A fitted model's guesses for materials that may not exist

[ML-r2SCAN+rVV10 with HSE06 band edges] Ba1 Mg1 S3 Zn1 [Cmcm], vanadium incorporated on the Mg sublattice, defect formation energy minimized over growth conditions (remark: further charges may be stable): defect formation energy at the valence band maximum (q = -1) = 3.8 eV
[ML-r2SCAN+rVV10 with HSE06 band edges] I41/amd YVO4 (110) covered by Pm-3n V3Si (100) (remark: this method failed a lab check): p-type Schottky barrier height = 4.0 eV
[ML-r2SCAN] BaAl4Cu42SnAu3 [R3m]: interband imaginary permittivity ε″ at 1.5 eV = 14
[ML-r2SCAN] MgTi2O5 [Pmmn], at 300 K: percentage of the inverse lifetime of heat-carrying phonons due to four-phonon collisions = 10
[ML-r2SCAN+rVV10] C2/c CaAl4O7 (110)/Aea2 Si2CN4 (100) interface: d_min (film–substrate) = 1.6 angstrom
[ML-r2SCAN] ErGaGe [Cmcm]: elastic modulus c66 = 61 GPa
[ML-r2SCAN] Au3 Ge1 In2 La2 S12 Ta1 [P1]: maximum piezoelectric energy-harvesting figure of merit (FOM) = 2.3 GPa
[ML-r2SCAN] Au1 Pt8 Sr3 [R3m]: volume = 19 Å3/atom
[ML-r2SCAN+rVV10] As3 La2 Li3 Na1 [P4/nmm]: imaginary permittivity ε″ at 633 nm = 5
[ML-r2SCAN] Mg4 Ni16 Ti1 Y1 [Immm]: interband imaginary permittivity ε″ at 1.5 eV = 32
[ML-r2SCAN+U] ZnNi2WO6 [R3]: valence band DOS mass = 8 m_0
[ML-r2SCAN] Al4 Ca1 Ge2 Pt1 [R-3m]: interband imaginary permittivity ε″ at 1.5 eV = 11